Predictions of a model fitted to DFT (not calculations).

## Ti$_{2}$IrPtCu$_{2}$Zn$_{2}$ in P-4m2
ML-r²SCAN results
elastic tensor component C$_{33}$: 191 GPa

## Sr2CdWO6 in No. 87
ML-r²SCAN results
elastic tensor component C$_{33}$: 213 GPa

## Ba$_{2}$PdGe$_{7}$ in P4mm
ML-r²SCAN results
elastic tensor component C$_{33}$: 107 GPa

## SrZnMg$_{2}$F$_{8}$ in P2/m
ML-r²SCAN+U results
elastic tensor component C$_{33}$: 116 GPa

## Ni$_{2}$NbSi in P4/mmm
ML-r²SCAN results
elastic tensor component C$_{33}$: 305 GPa

## Mg2Pd3Cu3 in Pmmm
ML-r²SCAN results
elastic tensor component C$_{33}$: 171 GPa

## W$_{2}$MgFeO$_{6}$ in R3
ML-r²SCAN+U results
elastic tensor component C$_{33}$: 220 GPa

## Ba3CaMg in Cmcm
ML-r²SCAN results
elastic tensor component C$_{33}$: 20 GPa

## Sc8TeIr4PtF2 in Amm2
ML-r²SCAN results
elastic tensor component C$_{33}$: 166 GPa

## Mg$_{2}$PtV in P4/mmm
ML-r²SCAN results
elastic tensor component C$_{33}$: 119 GPa

## Ta$_{2}$Rh$_{3}$Pt$_{3}$ in P4/mmm
ML-r²SCAN results
elastic tensor component C$_{33}$: 418 GPa

## Ca2Zn17In7Ag5 in P-3m1
ML-r²SCAN results
elastic tensor component C$_{33}$: 109 GPa

## Hf$_{3}$CoC$_{4}$ in R-3m
ML-r²SCAN results
elastic tensor component C$_{33}$: 475 GPa

## Sr$_{2}$Pd$_{3}$CoSi$_{2}$ in P3m1
ML-r²SCAN results
elastic tensor component C$_{33}$: 94 GPa

## V8Au in I4/mmm
ML-r²SCAN results
elastic tensor component C$_{33}$: 272 GPa

## VZrPd$_{4}$Ag$_{2}$ in P4/mmm
ML-r²SCAN results
elastic tensor component C$_{33}$: 196 GPa

## V8Zn in I4/mmm
ML-r²SCAN results
elastic tensor component C$_{33}$: 219 GPa

## Ca$_{16}$Dy$_{7}$YRh$_{8}$O$_{48}$ in Pc
ML-r²SCAN+U results
elastic tensor component C$_{33}$: 222 GPa

## Ca6Ti3Cu13Si9Ni in P4/mmm
ML-r²SCAN results
elastic tensor component C$_{33}$: 150 GPa

## Nd$_{2}$As$_{6}$RuRh$_{2}$ in P2/m
ML-r²SCAN results
elastic tensor component C$_{33}$: 197 GPa

## Hf$_{2}$Cu$_{2}$Pt$_{9}$ in P-1
ML-r²SCAN results
elastic tensor component C$_{33}$: 330 GPa

## Sc4Ag3Ga in P4/mmm
ML-r²SCAN results
elastic tensor component C$_{33}$: 111 GPa

## TiNbZn$_{6}$ in P4/mmm
ML-r²SCAN results
elastic tensor component C$_{33}$: 181 GPa

## MgZn$_{2}$AsN in Cmcm
ML-r²SCAN results
elastic tensor component C$_{33}$: 173 GPa